Estimates for ideal, clean interfaces

{"formula": "BaMoO3(100)/InP(110) junction", "xc": "estimated r2SCAN+rVV10", "remark": "this method failed a lab check: work of separation", "work of separation [J/m^2]": 1.05}
{"formula": "Fd-3m YPt2(110) on F-43m GaSb(110)", "xc": "estimated r2SCAN+rVV10", "remark": "this method failed a lab check: work of separation", "work of separation [J/m^2]": 2.05}
{"formula": "MgIn2S4(100)/Ba3GeO(010) junction", "xc": "estimated r2SCAN+rVV10", "work of separation [J/m^2]": 1.77}
{"formula": "Ni3Si(111)/Pb(100) junction", "xc": "estimated r2SCAN+rVV10", "work of separation [J/m^2]": 2}
{"formula": "Y5Ge3(0001)/Al(100) junction", "xc": "estimated r2SCAN+rVV10", "work of separation [J/m^2]": 2.22}
{"formula": "film of Ag(001) on C-terminated Ti3AlC(001)", "xc": "estimated r2SCAN+rVV10", "remark": "this method has passed no lab check, and failed one on pairs that react", "work of separation [J/m^2]": 2.03}
{"formula": "PtSi(101)/HfTe2(0001) junction", "xc": "estimated r2SCAN+rVV10", "work of separation [J/m^2]": 0.66}
{"formula": "TiRe(100)/BaTe(100) junction", "xc": "estimated r2SCAN+rVV10", "remark": "this method failed a lab check: work of separation", "work of separation [J/m^2]": 1.55}
{"formula": "Li(100)/Ir(111) junction", "xc": "estimated r2SCAN+rVV10", "work of separation [J/m^2]": 3.39}
{"formula": "film of Sc(0001) on α-cristobalite-structured SiO2(001)", "xc": "estimated r2SCAN+rVV10", "remark": "this method failed a lab check: a work of adhesion's change between two substrates", "work of separation [J/m^2]": 3.24}
{"formula": "NiGe(001)/ScRh3(100) junction", "xc": "estimated r2SCAN+rVV10", "work of separation [J/m^2]": 3.88}
{"formula": "NdZn(110)/Ag(100) junction", "xc": "estimated r2SCAN+rVV10", "work of separation [J/m^2]": 2.09}
{"formula": "Sc(0001) on TaN(001) (rock salt structure)", "xc": "estimated r2SCAN+rVV10", "remark": "this method has passed no lab check, and failed one on pairs that react", "work of separation [J/m^2]": 3.17}
{"formula": "film of Ce(001) on tetragonal zirconia-structured HfO2(001)", "xc": "estimated r2SCAN+rVV10", "remark": "this method failed a lab check: a work of adhesion's change between two substrates", "work of separation [J/m^2]": 1.99}
{"formula": "YbSi2(10-11)/CsCuO(110) junction", "xc": "estimated r2SCAN+rVV10", "remark": "this method failed a lab check: work of separation", "work of separation [J/m^2]": 0.37}
{"formula": "P6/mmm AlB2(0001) on P6/mmm CoSn(10-10)", "xc": "estimated r2SCAN+rVV10", "work of separation [J/m^2]": 3.01}
{"formula": "NdHg(110)/β-Co(100) junction", "xc": "estimated r2SCAN+rVV10", "work of separation [J/m^2]": 2.94}
{"formula": "C2 BaTi2O5(001) on P42/mnm MnO2(110)", "xc": "estimated r2SCAN+rVV10", "work of separation [J/m^2]": 0.75}
{"formula": "film of Mg(0001) on corundum-structured Ga2O3(11−20)", "xc": "estimated r2SCAN+rVV10", "remark": "this method failed a lab check: a work of adhesion's change between two substrates", "work of separation [J/m^2]": 2.32}
{"formula": "Si2N2O(100)/GaPO4(0001) junction", "xc": "estimated r2SCAN+rVV10", "work of separation [J/m^2]": 1.64}
{"formula": "ThRh3(100)/Al5C3N(0001) junction", "xc": "estimated r2SCAN+rVV10", "remark": "this method failed a lab check: work of separation", "work of separation [J/m^2]": 3.17}
{"formula": "Pm-3n Mo3Ga(111) on Im-3m Na(110)", "xc": "estimated r2SCAN+rVV10", "work of separation [J/m^2]": 1.54}
{"formula": "FePt(100)/WN(0001) junction", "xc": "estimated r2SCAN+rVV10", "work of separation [J/m^2]": 5.13}
{"formula": "RuO2(101)/Fe(100) junction", "xc": "estimated r2SCAN+rVV10", "work of separation [J/m^2]": 3.65}